ML-r2SCAN with hybrid band edges predicts that a-Y₀.₉Er₀.₁O₁.₅ in contact with GaN (remark: a learned potential made the glass; this method failed a lab check; 4f levels left out) has a conduction-edge offset (barrier for electrons) of 1.3 eV.
ML-hybrid DFT (HSE06) gives the (0001) surface of hexagonal Ca₃(AlO₃)P (space group P6₃/mmc) (from the bulk band edges) a valence band maximum below the vacuum level of 5.0 eV.
ML-DFT (r2SCAN) predicts that a dilute Al solute in Rh (space group P63/mmc) has a solution energy relative to the elemental solute of -2.0 eV.
ML-r2SCANh gives monoclinic RbTe₄ (space group P2₁/c) an estimated VBM–CBM gap of 1.1 eV.
ML-r2SCAN+U predicts that tetragonal Ac₂W₂O₇ (space group I4₁/a) has an electron effective mass of 2.2 m0.
ML-DFT (r2SCAN) predicts that amorphous SiO2/HfO2 with an oxide layer of 75% Ac and 25% C (remark: a learned potential made the glass; this method failed a lab check; the HfO2 is largely crystalline) has a shift in threshold voltage of -0.62 V.
ML-DFT (r2SCAN) predicts that the (0 0 1) surface of monoclinic CaHf₄Te₈ (space group C2/m) has a surface formation energy of 0.3 J/m2.
ML-r2SCAN+rVV10 with HSE06 band edges predicts that the Re(0001)/1L ZrS₃ contact (remark: this method failed a lab check) has a ΦBn of 0.1 eV.